ML-DFT-r2SCAN gives the (010) face of KNb₃O₆(SeO₃)₂ [Cmmm] an ionization potential of 5.66 eV.
ML-DFT-r2SCAN gives the (112) face of Ba₂ZrS₄ [I4/mmm] an ionization potential of 5.16 eV.
ML-DFT-r2SCAN gives the (100) face of Rb₂ZnGeSe₄ [I4̄] an ionization potential of 5.70 eV.
ML-r2SCAN+rVV10 gives the (001) face of lutetium thiophosphate [P2₁/c] an ionization potential of 6.82 eV.
ML-DFT-r2SCAN gives the (110) face of gallium arsenide [F4̄3m] an ionization potential of 5.16 eV.
ML-DFT-r2SCAN gives the (101̄0) face of Sr₂SnTa₂O₉ [R3c] an ionization potential of 6.32 eV.
ML-DFT-r2SCAN gives the (011̄2) face of gallium molybdate [R3̄c] an ionization potential of 8.77 eV.
ML-r2SCAN+U gives the (001) face of MgCoCl₄·8H₂O [P1̄] an ionization potential of 6.54 eV.
ML-DFT-r2SCAN gives the (0001) face of B₅C₃N₄ [R3̄m] an ionization potential of 5.57 eV.
ML-DFT-r2SCAN predicts that the (111) face of C₃H₃BrN₂ [P2₁/c] has an ionization potential of 6.26 eV.
ML-DFT-r2SCAN predicts that the (001) face of Sr₈Pu₄WTeO₂₄ [C2/m] has an ionization potential of 4.12 eV.
ML-r2SCAN+rVV10 gives the (102) face of MgGa₂CN₄ [I4̄2m] an ionization potential of 5.16 eV.